crystal  space group  system  method  remark  result
(102̄) Sr₆Rh₃Au surface  No. 11  -  ML-DFT (r2SCAN)  -  work function 2.57 eV
crystalline HfAlC2 on amorphous Al2O3 with 7 O/nm² between them  -  -  ML-DFT (r2SCAN)  a learned potential made the glass  unrelaxed work of separation 1.95 J/m²
Ga₂AsSb(001) covered by Ti₄P₃  -  -  ML-DFT (r2SCAN)  -  interface energy 0.93 J/m²
Cs₂BeSnSe₄  No. 15  -  ML-r2SCAN+rVV10  -  estimated band gap 1.74 eV
β-Al₀.₇₅In₀.₂₅GaO₃/β-(Al₀.₆₂₅Ga₀.₃₇₅)₂O₃ heterostructure grown on β-Ga₂O₃(2̄01)  -  -  an ML model of a dielectric-dependent hybrid with spin–orbit coupling  this method failed a lab check  electron barrier from the first layer into the second 0.49 eV
LaMn₂P₄  No. 139  -  ML-DFT (r2SCAN)  -  estimated band gap 0.00 eV
NiAuSn4  P4/mmm  -  ML-DFT (r2SCAN)  -  estimated band gap 0.00 eV
diamond(100) covered by MgAu  -  -  ML-r2SCAN with HSE06 band edges  this method failed a lab check  electron barrier 4.56 eV
AlP/Al0.125Ga0.875As on GaAs(001)  -  -  ML-HSE06 with spin–orbit coupling  this method failed a lab check  electron barrier from the first layer into the second 0.42 eV
amorphous Hf59Ta34Si7 oxide  -  -  ML-DFT (r2SCAN)  a learned potential made the glass  static dielectric constant 17.2
BaMgPt₂Ga₂  No. 164  -  ML-DFT (r2SCAN)  without LO-TO splitting  highest zone-center phonon frequency 238 cm-1
GeSi7As6  C2/m  (311) surface, from the bulk band edges  ML-hybrid DFT (HSE06)  -  ionization energy 5.41 eV
LiAlSi₂O₆  No. 15  Li-site Co  ML-DD-RSH-CAM  further charges may be stable  transition level above valence band (+1/0) 6.90 eV
Dy on InAs(001)  -  -  ML-DFT (r2SCAN)  -  interface energy -3.29 J/m²
(401̄) BaSr₈Ca₂ surface  No. 12  -  ML-DFT (r2SCAN)  -  surface energy 0.37 J/m2
ordered Mg₀.₄Hg₀.₂Zn₀.₄Se  No. 44  -  an ML model of an optimally tuned hybrid with spin-orbit coupling  -  estimated band gap 2.41 eV